Approximate values: calculated results with some random noise added.

This section concerns diffusion of interstitial sodium in Al2O3 (C2/m, θ-phase, q = +1), whose migration energy barrier along the [0 1 0] direction in approximate HSE is 0.4 eV.
Property: migration energy for two-dimensional diffusion in the (0 0 1) plane; system: diffusion of interstitial copper in S2W (P63/mmc, bulk 2H, q = +1); approximate HSE value: 0.39 eV.
The approximate HSE functional places the 3D migration barrier for diffusion of interstitial manganese in AlAs (F-43m, zinc-blende, q = +2, unpaired electrons: 5) at 0.63 eV.
If you need the 3D migration barrier for diffusion of interstitial zinc in AsGa (F-43m, zinc-blende, q = 0), approximate r²SCAN gives about 1.7 eV.
This section concerns diffusion of interstitial silver in O2Ti (P42/mnm, rutile, q = +1), whose migration energy barrier along the [0 0 1] direction in approximate r²SCAN is 0.94 eV.
Result for diffusion of interstitial calcium in AsGa (F-43m, zinc-blende, q = +2), approximate r²SCAN level, 3D migration barrier: 1.74 eV.
For Sn migration by the interstitial mechanism in Ga2O3 (C2/m, β-phase, charge +4) (remark: r2SCAN's barrier changed by +0.36 eV from the smaller supercell to the larger, so it may not be converged in the cell's size; In r2SCAN a form with the displaced host atom further from the guest, or the host further rearranged, lies up to 0.5 eV below the lowest compact form), the migration energy barrier along the [0 0 1] direction at the approximate HSE level of theory is 0.60 eV.
System: As migration by the interstitial mechanism in Al2O3 (R-3c, corundum, charge -1); functional: approximate r²SCAN; 3D migration barrier: about 1.06 eV.
Q: What is the approximate HSE migration energy barrier along the [0 0 1] direction for diffusion of interstitial bromine in GeO2 (P3121, α-quartz, q = -1)? A: about 0.43 eV.
For the 3D migration barrier of diffusion of interstitial titanium in GaP (F-43m, zinc-blende, q = +1, unpaired electrons: 3), approximate r²SCAN yields about 1.62 eV.
With exchange and correlation described by approximate HSE, the 3D migration barrier for diffusion of interstitial vanadium in TeZn (F-43m, zinc-blende, q = 0, unpaired electrons: 3) (remark: The search reached its limit of time before it had tried every likely hop, so a lower path is likelier than usual; In r2SCAN, at the highest saddle, a mostly filled level lies 0.31 eV above the host's conduction edge, so with that method's gap the defect may not hold this charge there; If the spin changes on the way, to 5 unpaired electrons, the barrier in r2SCAN could be as low as 0.73 eV; If the spin changes on the way, to 5 unpaired electrons, the barrier in HSE06 could be as low as 0.82 eV) is about 0.9 eV.
Property: 3D migration barrier; system: diffusion of oxygen-site nitrogen via oxygen vacancies in AlLaO3 (R-3c, rhombohedral, q = +1); approximate r²SCAN value: 0.8 eV.
Within the approximate r²SCAN approximation, the migration energy for two-dimensional diffusion in the (0 0 1) plane for diffusion of interstitial bromine in La2O3 (P-3m1, hexagonal, q = +1) takes the value 2.1 eV.
The approximate HSE data give the migration energy barrier along the [0 1 0] direction for diffusion of interstitial germanium in F3Y (Pnma, orthorhombic, q = +4) as 1.79 eV.
